Surrogate-model predictions

| compound | functional | remark | work of separation [J/m²] |
|---|---|---|---|
| ZrN (100) grown on BaS (100) | ML-r2SCAN+rVV10 | this method failed a lab check: work of separation | 0.8 |